Values estimated by a neural network.

| Formula | Symmetry | System | Theory | Remark | Result |
|---|---|---|---|---|---|
| In0.625Ga0.375As/GaP0.25Sb0.75 on InP(001) | - | - | ML-HSE06 with spin–orbit coupling | this method failed a lab check | Ev(In0.625Ga0.375As) - Ev(GaP0.25Sb0.75) -0.50 eV |
| Ba2HfS4 (001) [I4/mmm]/AlN (11-20) [P6_3mc] | - | - | ML-r2SCAN+rVV10 with HSE06 band edges | - | Ev(Ba2HfS4) - Ev(AlN) 0.45 eV |
| orthorhombic barium holmium oxide BaHo2O4 | Pnma | - | ML-HSE06 hybrid DFT | 4f levels left out | estimated band gap 4.83 eV |
| Sc3InGa3Ge2 | P-62m | - | ML-r2SCAN meta-GGA | - | estimated band gap 0.00 eV |
| tetragonal titanium zinc silver germanide Ti12Zn3Ag2Ge | P4/mmm | - | ML-r2SCAN meta-GGA | - | enthalpy of formation -0.16 eV/atom |
| non-crystalline Hf0.84La0.11B0.05O1.92 | - | - | ML-r2SCAN with HSE06's shift | a learned potential made the glass; this method failed a lab check | estimated Tauc bandgap Eg 5.53 eV |
| monoclinic C12H18N2O2 | P2_1/c | (11-1) slab, from the bulk band edges | ML-r2SCAN meta-GGA | - | IP 5.63 eV |
| tetragonal BeAg2GeSe4 | I-4 | Pd_Ag defect, growth conditions most conducive to defect formation | ML-r2SCAN with HSE06 band edges | further charges may be stable | formation energy ΔEf with the Fermi level at the center of the bandgap 1.07 eV |
| BaLa2O4 | R-3m | - | ML-r2SCAN meta-GGA | - | valence-band hole effective mass 2.32 m0 |
| MgIn2GeAs4 | P-1 | - | ML-r2SCAN+rVV10 | - | lattice contribution to the thermal conductivity at 300 K (directional average, single isotope per element, r2SCAN + BTE) 9.1 W m-1 K-1 |
| orthorhombic LuIrGa2 intermetallic | Cmcm | - | ML-r2SCAN meta-GGA | - | modulus of rigidity (G) 38.3 GPa |
| monoclinic barium nickel tin germanide Ba3Ni9Sn4Ge2 | C2 | - | ML-r2SCAN meta-GGA | - | modulus of rigidity (G) 25.5 GPa |
| tetragonal barium calcium tungstate | I4/m | K_Ba defect | ML-DD-RSH-CAM | further charges may be stable | (0/-) level relative to the valence band maximum 1.84 eV |
| orthorhombic magnesium rhodium iridium selenide MgRhIrSe4 | Imma | temperature: 300 | ML-r2SCAN meta-GGA | - | lattice contribution to the thermal conductivity at 300 K (directional average, single isotope per element, r2SCAN + BTE) 16.1 W m-1 K-1 |
| cubic lanthanum copper phosphide La3Cu3P4 | I-43d | (100) slab | ML-r2SCAN meta-GGA | - | surface energy per unit area 0.97 J/m^2 |
| hexagonal Sc2B2Se | P-6m2 | (10-11) slab | an ML model of the study of adsorption in HSE06+D4 (starting from r2SCAN's structures) | - | adsorption energy of hydrogen from HSE06 with the D4 dispersion correction -1.21 eV |
| InSb (100) [F-43m] covered by Pt (110) [Fm-3m] | - | - | ML-r2SCAN+rVV10 with HSE06 band edges | this method failed a lab check | n-SBH 0.00 eV |
| non-crystalline SiYAlOxNy (Si:Y:Al = 52:31:17, O:N = 50:50) | - | - | ML-r2SCAN meta-GGA | a learned potential made the glass | static dielectric constant 11.9 |
| I-42m Ag2ZnSnS4(001) on R-3 La4Ti3O12(10-14) | - | - | ML-r2SCAN+rVV10 with HSE06 band edges | - | Ev(Ag2ZnSnS4) - Ev(La4Ti3O12) 1.54 eV |
| LaZn/ZnO (000-1) Schottky junction | - | - | ML-r2SCAN with HSE06 band edges | this method failed a lab check | n-SBH -0.12 eV |
| In0.625Al0.25Ga0.125As/AlAs heterostructure grown on InP(001) | - | - | ML-HSE06 with spin–orbit coupling | this method failed a lab check | Ev(In0.625Al0.25Ga0.125As) - Ev(AlAs) 0.28 eV |
| TiAl2 on ZnTe(001) | - | - | ML-r2SCAN with HSE06 band edges | this method failed a lab check | n-SBH 1.19 eV |
| non-crystalline Ge26S9Te65 | - | - | ML-r2SCAN+rVV10 | a learned potential made the glass | ρ 5.15 g/cm³ |
| GaAs0.5Sb0.5/In0.9375Ga0.0625As0.4375P0.5625 on InAs0.4375P0.5625(001) | - | - | ML-HSE06 with spin–orbit coupling | this method failed a lab check | Ev(GaAs0.5Sb0.5) - Ev(In0.9375Ga0.0625As0.4375P0.5625) 0.60 eV |